Tl3PS4 (I-43m) by ML-r²SCAN+rVV10 and r²SCAN => hydrostatic charge coefficient d_h (absolute value) 0.90 pC/N
CuBeAlO3 (R3m) by ML-r²SCAN => hydrostatic charge coefficient d_h (absolute value) 0.17 pC/N
InGaMg₂N₄ (Pmn2₁) by ML-r²SCAN => hydrostatic charge coefficient d_h (absolute value) 0.90 pC/N
Ga₂Al₃Ba₁₀Rb₅Te₂₀ (C2) by ML-r²SCAN => hydrostatic charge coefficient d_h (absolute value) 1.64 pC/N
Co3VSe4 (R3m) by ML-r²SCAN+rVV10 and r²SCAN => hydrostatic charge coefficient d_h (absolute value) 1.63 pC/N
Ca₂BiAgF₈ (I422) by ML-r²SCAN and HSE06 => hydrostatic charge coefficient d_h (absolute value) 0.00 pC/N
Zn11Te4Se7 (Pmm2) by ML-r²SCAN => hydrostatic charge coefficient d_h (absolute value) 0.20 pC/N
GaScN2 (Pmc21) by ML-r²SCAN => hydrostatic charge coefficient d_h (absolute value) 11.31 pC/N
Sn₂PtNiTa₂ (I4̄2d) by ML-r²SCAN => hydrostatic charge coefficient d_h (absolute value) 0.08 pC/N
TaCa₂O₃P (Cmc2₁) by ML-r²SCAN => hydrostatic charge coefficient d_h (absolute value) 4.55 pC/N
AuGaN₂ (Pmc2₁) by ML-r²SCAN => hydrostatic charge coefficient d_h (absolute value) 1.62 pC/N
TeAs2 (C2) by ML-r²SCAN+rVV10 and r²SCAN => hydrostatic charge coefficient d_h (absolute value) 24.72 pC/N
Ga3AlSb4 (I-42m) by ML-r²SCAN+rVV10 and r²SCAN => hydrostatic charge coefficient d_h (absolute value) 0.00 pC/N
MgGeSi₂As₄ (I4̄) by ML-r²SCAN => hydrostatic charge coefficient d_h (absolute value) 0.00 pC/N
YIn(PO4)2 (I-4m2) by ML-r²SCAN => hydrostatic charge coefficient d_h (absolute value) 0.02 pC/N
Ga₃KTe₄ (P6₃mc) by ML-r²SCAN+rVV10 and r²SCAN => hydrostatic charge coefficient d_h (absolute value) 1.11 pC/N
Ga₃AlSe₄ (P6₃mc) by ML-r²SCAN+rVV10 and r²SCAN => hydrostatic charge coefficient d_h (absolute value) 0.44 pC/N
Mg2C5N8 (Cc) by ML-r²SCAN => hydrostatic charge coefficient d_h (absolute value) 1.77 pC/N
ZnMnSc4Te8 (F-43m) by ML-r²SCAN+U and HSE06 => hydrostatic charge coefficient d_h (absolute value) 0.04 pC/N
ZrZnSr₂Te₅ (Cmc2₁) by ML-r²SCAN => hydrostatic charge coefficient d_h (absolute value) 8.75 pC/N
TbInN₂ (Pmc2₁) by ML-r²SCAN => hydrostatic charge coefficient d_h (absolute value) 6.87 pC/N
VNa₃OS₃ (Cmc2₁) by ML-r²SCAN => hydrostatic charge coefficient d_h (absolute value) 1.80 pC/N
K3ScSn3P4 (P21) by ML-r²SCAN+rVV10 and r²SCAN => hydrostatic charge coefficient d_h (absolute value) 1.48 pC/N
KBOC (K₃B₆O₁₀Cl) (R3m) by ML-r²SCAN => hydrostatic charge coefficient d_h (absolute value) 4.54 pC/N
strontium aluminum fluoride (SrAlF₅) (P2₁2₁2₁) by ML-r²SCAN => hydrostatic charge coefficient d_h (absolute value) 0.04 pC/N
TbInO3 (P63cm) by ML-r²SCAN => hydrostatic charge coefficient d_h (absolute value) 0.13 pC/N
Mo₄Cu₂P₄O₂₃ (P2₁) by ML-r²SCAN+U and HSE06 => hydrostatic charge coefficient d_h (absolute value) 2.59 pC/N
CuYP₂S₆ (P2₁) by ML-r²SCAN and HSE06 => hydrostatic charge coefficient d_h (absolute value) 2.66 pC/N
AlCa₂AgSe₄ (P2₁) by ML-r²SCAN+rVV10 and r²SCAN => hydrostatic charge coefficient d_h (absolute value) 3.37 pC/N
RbYCaWO6 (P21) by ML-r²SCAN => hydrostatic charge coefficient d_h (absolute value) 2.99 pC/N
ThBeN₂ (P4̄3m) by ML-r²SCAN => hydrostatic charge coefficient d_h (absolute value) 0.24 pC/N
Ba2TaO3N (Cmc21) by ML-r²SCAN => hydrostatic charge coefficient d_h (absolute value) 11.86 pC/N